| formula | space group | system | functional | remark | result |
|---|---|---|---|---|---|
| La in the Ag matrix (T = 850 K) | - | - | ML-r²SCAN | - | grain boundary segregation free energy -0.88 eV |
| ZnNiGa4O8 | R3m | - | ML-r²SCAN+U | - | shear modulus 81 GPa |
| AcTaO4 | C2/c | - | ML-HSE06 | - | electronic dielectric constant 3.89 |
| LiCa2Ir4Rh5 | No. 25 | (102) facet | ML-r²SCAN | - | vacuum work function 3.98 eV |
| La2(Te2N4)(SeN4)2 | No. 2 | - | ML-r²SCAN+rVV10 | - | estimated energy band gap 1.32 eV |
| Zn-Ga-In-O glass (cation ratio Zn:Ga:In = 66:25:9) | - | - | ML-r²SCAN+rVV10 | a learned potential made the glass | elastic modulus 95 GPa |
| TiTa4Se8 | No. 194 | (10-13) facet | ML-r²SCAN | - | vacuum work function 4.49 eV |
| Sr4Ta3SbO12 | I41/a | - | ML-r²SCAN | - | K_0 158 GPa |
| LuTa2Nb3NO8 | R3c | - | ML-r²SCAN | without LO-TO splitting | top zone-centre optical mode 766 cm^-1 |
| BaCaGa10PdPt | P4/mmm | (110) surface | ML-r²SCAN | - | vacuum work function 3.72 eV |
| Be8BCl3F16 | P3m1 | - | ML-r²SCAN | - | valence-band hole effective mass 7.3 m_e |
| Sc6Mg6MnAu11Sn12 | Pm | (100) surface | ML-RPBE | - | RPBE adsorption energy of OH -1.16 eV |